{"formula": "CaAlP4", "sg": "Ima2", "xc": "ML-r2SCANh", "net magnetization [μB per atom]": 0.00}
{"formula": "Rb2AgNbS4", "sg": "Fddd", "xc": "ML-HSEsol", "net magnetization [μB per atom]": 0.00}
{"formula": "Ga2TeS2", "sg": "R3m", "xc": "ML-HSE06+D3", "net magnetization [μB per atom]": 0.00}
{"formula": "Ag2Hf6O6N3", "sg": "P4/mmm", "xc": "ML-r²SCAN", "net magnetization [μB per atom]": 0.00}